| Compound | Method | Remark | Work of separation W<sub>sep</sub> [J m-2] |
|---|---|---|---|
| Rh(111) on WO2(111) (tugarinovite structure) | ML-r²SCAN+rVV10 | this method failed a lab check | 2.35 |
| interface between Rh (111) and SrVO<sub>3</sub> (110) | ML-r²SCAN+rVV10 | this method failed a lab check | 1.45 |
| interface between CoAl (110) and rutile-type TiO<sub>2</sub> (100) | ML-r²SCAN+rVV10 | this method failed a lab check | 1.11 |
| Sn(100) on Nb2C(0001) (anti-CdI2 structure) | ML-r²SCAN+rVV10 | this method failed a lab check | 3.31 |
| interface between Sb (0001) and NiGe (011) | ML-r²SCAN+rVV10 | this method failed a lab check | 0.85 |
| Pt(111) on SrF2(110) (fluorite structure) | ML-r²SCAN+rVV10 | this method failed a lab check | 0.53 |
| CuPd(110) on InTaO4(010) (wolframite structure) | ML-r²SCAN+rVV10 | this method failed a lab check | 1.39 |
| Sb(0001) on BaO(001) (rock salt structure) | ML-r²SCAN+rVV10 | this method failed a lab check | 0.39 |